Within ML-r²SCAN, Pt2ZrSc3 (space group #26) is found to have a heat of formation of -0.99 eV per atom.
Within ML-r²SCAN, Ru2MgSr3O9 (space group #14) is found to have an estimated VBM–CBM gap of 1.11 eV.
Within ML-r²SCAN, PaNa3OS3 (space group #36) is found to have an effective mass (holes) of 3.13 m0.
Within ML-r²SCAN+rVV10, the (10-1) surface of Sn2Al2O7 (space group C2/c) is found to have an E_surf of 1.36 J/m².
Within ML-r²SCAN, crystalline Ru3Ni/amorphous HfSiO4 (remark: a learned potential made the glass) is found to have a W_sep (unrelaxed) of 0.94 J/m².
Within ML-HSE06 + spin-orbit coupling, the junction between In0.4375Ga0.5625As and Al0.5Ga0.5As0.3125Sb0.6875, coherently strained to (001)-oriented InP (remark: this method failed a lab check) is found to have a conduction band offset Ec(Al0.5Ga0.5As0.3125Sb0.6875) − Ec(In0.4375Ga0.5625As) of 0.99 eV.
Within ML-r²SCAN, the (1 1 0) surface plane of Pt3Ti (space group #221) is found to have an E_surf of 2.31 J/m².
platinum pyrophosphate (PtP2O7) (space group #14) was studied in ML-r²SCAN, where its effective mass (holes) equals 3.7 m0.
BiInS3 (space group #36) was studied in ML-r²SCAN+rVV10, where its estimated VBM–CBM gap equals 1.72 eV.
Within ML-r²SCAN with HSE06 band edges, Ti2Cu3 on Ge(110) (remark: this method failed a lab check) is found to have an electron Schottky barrier of 0.51 eV.
a CuAl2/O-terminated diamond(100) Schottky junction was studied in ML-r²SCAN with HSE06 band edges (remark: this method failed a lab check), where its electron Schottky barrier equals 3.11 eV.
Within ML-r²SCAN, quasi-harmonic to first order, Mn16Rh7Ti6 (space group #225) is found to have a mean linear thermal expansion coefficient at 300 K from r2SCAN of 10.7 10⁻⁶/K.
a-(ZnO)0.51(SiO2)0.25(ZrO2)0.198(B2O3)0.042 was studied in ML-r²SCAN (remark: a learned potential made the glass), where its zero-frequency dielectric constant equals 11.5.
Within ML-r²SCAN+rVV10 with HSE06 band edges, cubic LaNi2(100)/hexagonal AlN(11-20) (remark: this method failed a lab check) is found to have an electron Schottky barrier of 2.71 eV.
Within ML-r²SCAN, Hf2Sc2Ta3Cu9 (space group I4/mmm) is found to have a shear modulus G of 53 GPa.
GaMn2PdO6 (space group #1) was studied in ML-r²SCAN+U, where its effective mass (holes) equals 2.40 m0.
Within ML-r²SCAN, Cr15Nb25Zr2 (space group #69) is found to have a heat of formation of 0.12 eV per atom.
The (1 1 2) surface plane of Sn4CuFe (space group #140) was studied in an ML model of the study of adsorption in HSE06+D4 (starting from r²SCAN's structures), where its energy of adsorption of sulfur from D4-corrected HSE06 equals -0.93 eV.
Within ML-r²SCAN+rVV10 with HSE06 band edges, R-3c CaCO3(21-34) on Fm-3m BaS(100) is found to have a valence band offset Ev(CaCO3) − Ev(BaS) of -2.14 eV.
Within ML-r²SCAN+U and HSE06, Ni2Mg3CaO6 (space group #166) is found to have an electronic part of the relative permittivity (εel) of 3.60.
Within ML-HSE06 + spin-orbit coupling, In0.8125Ga0.1875As/In0.625Ga0.375As0.8125P0.1875 on InP(001) (remark: this method failed a lab check) is found to have a conduction band offset Ec(In0.625Ga0.375As0.8125P0.1875) − Ec(In0.8125Ga0.1875As) of 0.15 eV.
Within ML-r²SCAN, PtNi2Se4 (space group #166) is found to have an estimated VBM–CBM gap of 0.00 eV.
Within ML-r²SCAN+rVV10 with HSE06 band edges, Fd-3m LaRu2(111) on C2/m Sb2AsS2(20-1) (remark: this method failed a lab check) is found to have an electron Schottky barrier of 0.25 eV.
a-(SiO2)0.562(La2O3)0.183(P2O5)0.124(CaO)0.131 was studied in ML-r²SCAN+rVV10 (remark: a learned potential made the glass), where its elastic modulus equals 66 GPa.